Estimates from a network trained on simulations for materials that may not exist (not calculations)

With ML-r2SCAN+rVV10 with HSE06 band edges, we obtain for Sr₂Ta₂O₇(010) [Cmcm] on a BP(110) [F4̄3m] substrate a valence band offset ΔEv (positive if lower in BP) of -2.20 eV.

Calculations on P42/mnm MgF2(100) on F-43m CdTe(110) with ML-r2SCAN+rVV10 with HSE06 band edges yield a valence band offset ΔEv (positive if lower in CdTe) of -5.74 eV.